| crystal | symmetry | theory | μ0M [T] |
|---|---|---|---|
| trigonal Ca3Al3Zn11Ni3 | P-3m1 | ML-DFT (r2SCAN) | 0.029 |